To the reader: each result here is what a machine-learned model estimates the named functional would give, not a calculation or measurement. Some random noise has been added.

According to ML-estimated HSE06, the interstitial binding energy (relative to the existing neutral cluster and a distant neutral interstitial, positive if bound) for the defect in Ge made by adding an interstitial Zn atom to a single Se3V defect equals 2.3 eV.
We consider a defect pair in monolayer MoTe2 with an extra Ni atom on the monolayer next to an adsorbed Na atom, for which the ML-estimated HSE06 binding energy (separated minus paired, all defects neutral) is about 1.2 eV.
Q: What is the ML-estimated r2SCAN relaxed interfacial work of separation for Pd(111) on SrSnO3(001) (orthorhombic perovskite structure) with a sheet density of 1.1e15 H atoms per cm² trapped beneath the film (remark: not checked against measurements)? A: 0.9 J/m².
We consider the nearest-neighbour configuration of the B_Ge substitutional defect and Fe occupying one Ge site in SiGe, ordered as zinc blende (the real alloy is random), for which the ML-estimated HSE06 pair binding strength (energy by which the neutral pair lies below its separate neutral constituents) is 0.0 eV.
For the Pd(001)/O-ended PtCoO2(0001) (delafossite structure) boundary decorated with an amount of N equivalent to 3/4 ML (remark: this method has passed no lab check, and failed one on pairs that react), we find the ML-estimated r2SCAN+rVV10 relaxed separation work to be about 0.8 J/m².
